Surrogate-model predictions

- Cr₃C₂(100) (Pnma) on a CaS(100) (Fm3̄m) substrate: ML-estimated r2SCAN+rVV10 (remark: this method failed a lab check: work of separation) work of separation 1.3 J/m²
- TaMoN(001) (P4/nmm) on an Ir₄Si₅(001) (P2₁/m) substrate: ML-estimated r2SCAN+rVV10 work of separation 1.9 J/m²
- ZrH₂(101) (I4/mmm) on a MgAu(110) (Pm3̄m) substrate: ML-estimated r2SCAN+rVV10 work of separation 1.7 J/m²
- DyH₂(110) (Fm3̄m) on a ScAl₃(110) (Pm3̄m) substrate: ML-estimated r2SCAN+rVV10 work of separation 1.6 J/m²
- Fm-3m LiH(100) on P4/nmm BiOBr(001): ML-estimated r2SCAN+rVV10 work of separation 0.4 J/m²
- YGe(010) (Cmcm) on a Ni₃Sn₄(100) (C2/m) substrate: ML-estimated r2SCAN+rVV10 work of separation 2.6 J/m²
- Fm-3m YB12(111) on P63/mmc Ta2AlC(0001): ML-estimated r2SCAN+rVV10 work of separation 8.1 J/m²
- HfSi₂(001) (Cmcm) on a Tb(0001) (P6₃/mmc) substrate: ML-estimated r2SCAN+rVV10 work of separation 3.2 J/m²
- I-42m V3S(100) on Fm-3m PtSn2(110): ML-estimated r2SCAN+rVV10 work of separation 2.3 J/m²
- Fe₃Al₂Si₄(001) (Cmcm) on a LiCl(100) (Fm3̄m) substrate: ML-estimated r2SCAN+rVV10 (remark: this method failed a lab check: work of separation) work of separation 0.5 J/m²
- La(0001) (P6₃/mmc) on a Pa(101) (I4/mmm) substrate: ML-estimated r2SCAN+rVV10 work of separation 2.5 J/m²
- TmAu(110) (Pm3̄m) on a Ba₂SnO₄(001) (I4/mmm) substrate: ML-estimated r2SCAN+rVV10 (remark: this method failed a lab check: work of separation) work of separation 1 J/m²
- ZrO₂(100) (Pca2₁) on a CaZnF₄(001) (I4₁/a) substrate: ML-estimated r2SCAN+rVV10 work of separation 2.1 J/m²
- SrS₂(001) (I4/mcm) on a CdZnTe₂(112) (P4̄m2) [zincblende (110)] substrate: ML-estimated r2SCAN+rVV10 work of separation 0.6 J/m²
- SrMg₂Bi₂(0001) (P3̄m1) on a MoS₂(0001) (R3m) substrate: ML-estimated r2SCAN+rVV10 work of separation 0.4 J/m²
- LiO(112̄0) (P6₃/mmc) on a ThO₂(110) (Fm3̄m) substrate: ML-estimated r2SCAN+rVV10 work of separation 1.5 J/m²
- Pnma PtSi(100) on Fddd TiGe2(111): ML-estimated r2SCAN+rVV10 work of separation 2.1 J/m²
- B₁₃C₂(011̄2) (R3̄m) on a HfZrO₄(102) (P2₁) [ferroelectric hafnia (210)] substrate: ML-estimated r2SCAN+rVV10 (remark: this method failed a lab check: work of separation) work of separation 2.6 J/m²
- Ba₂ZnSb₂(010) (Ibam) on a KCl(100) (Fm3̄m) substrate: ML-estimated r2SCAN+rVV10 work of separation 0.3 J/m²
- CoSi₂(111) (Fm3̄m) on a Nb₃Te(111) (Pm3̄n) substrate: ML-estimated r2SCAN+rVV10 work of separation 3.8 J/m²
- Ti(101̄0) (P6₃/mmc) on a Ru₂Si(001) (Pnma) substrate: ML-estimated r2SCAN+rVV10 work of separation 5.4 J/m²
- RbI(100) (Fm3̄m) on a BiInO₃(110) (Pna2₁) substrate: ML-estimated r2SCAN+rVV10 work of separation 0.4 J/m²
- Ni₃P(110) (I4̄) on an Ag₂BaS₂(101̄1) (P3̄m1) substrate: ML-estimated r2SCAN+rVV10 (remark: this method failed a lab check: work of separation) work of separation 1 J/m²
- ScTe(101̄0) (P6₃/mmc) on a BaCu₂S₂(101) (Pnma) substrate: ML-estimated r2SCAN+rVV10 (remark: this method failed a lab check: work of separation) work of separation 1.1 J/m²